Machine-learning estimates, not calculations

Compound; Symmetry; Case; Method; Remark; Result
monoclinic HfO2; No. 14; interstitial N atom paired with La substituting for Hf (N_i–La_Hf); ML-estimated HSE; shallow levels aren't counted; transition level above valence band (+3/+2) 0.31 eV
α-quartz SiO2; P3221; vacancy of Si next to interstitial K; ML-predicted HSE; -; binding energy (positive if they attract) (v_Si(-1) + K_i(+1) → v_Si–K_i(0)) 3.41 eV
rutile GeO2; No. 136; Mn substituting for Ge paired with As substituting for Ge (Mn_Ge–As_Ge); ML-predicted HSE; -; binding energy (positive if they attract) (As_Ge(+1) + Mn_Ge(-1) → As_Ge–Mn_Ge(0)) 0.7 eV
hafnon (HfSiO4); -; P substituting for Si paired with As substituting for O (P_Si–As_O); surrogate HSE; shallow levels aren't counted; transition level below conduction band (0/-2) 1.32 eV
rutile SnO2; -; interstitial C atom paired with Ta substituting for Sn (C_i–Ta_Sn); ML-estimated HSE; -; binding energy (positive if they attract) (Ta_Sn(+1) + C_i(+4) → Ta_Sn–C_i(+5)) -1.16 eV
diamond cubic Si; Fd-3m; interstitial Cl next to interstitial Na; surrogate HSE; -; binding energy (positive if they attract) (between neutral defects) 0.6 eV
zircon-type ZrSiO4; -; O monovacancy paired with Sb substituting for Si (V_O–Sb_Si); ML-HSE; -; binding energy (positive if they attract) (Fermi level at mid-gap) 1.84 eV
Ge-I; -; interstitial Cr atom paired with P at a substitutional site (Cr_i–P_Ge); ML-estimated HSE; -; binding energy (positive if they attract) (Fermi level at mid-gap) -0.07 eV
theta-Al2O3; -; interstitial Mn atom paired with an interstitial F atom (Mn_i–F_i); estimated HSE; shallow levels aren't counted; transition level above valence band (0/-1) 4.99 eV
c-BN; -; interstitial H atom paired with W substituting for B (H_i–W_B); ML-HSE; -; binding energy (positive if they attract) (W_B(+1) + H_i(+1) → W_B–H_i(+2)) 1.07 eV
wurtzite GaN; -; interstitial C atom paired with Mo substituting for Ga (C_i–Mo_Ga); ML-estimated HSE; shallow levels aren't counted; transition level below conduction band (0/-1) 0.39 eV
4H-SiC; -; S substituting for C paired with Cl substituting for C (S_C–Cl_C); ML-predicted HSE; shallow levels aren't counted; transition level above valence band (+1/0) 2.89 eV
GaP; F-43m; W migration by the vacancy mechanism, zinc-blende, on Ga's site, paired with a vacancy of Ga, charge -2; ML-estimated r²SCAN; -; migration barrier 2.44 eV
zinc blende BAs; -; O diffusing interstitially, q = -2; estimated r²SCAN; -; migration barrier 1.74 eV
β-Ga2O3; C2/m; interstitial Li next to interstitial Li; surrogate HSE; -; binding energy (positive if they attract) (between neutral defects) -0.19 eV
bixbyite In2O3; -; Ti substituting for In paired with Si substituting for In (Ti_In–Si_In); ML-HSE; -; binding energy (positive if they attract) (Fermi level at mid-gap) -0.03 eV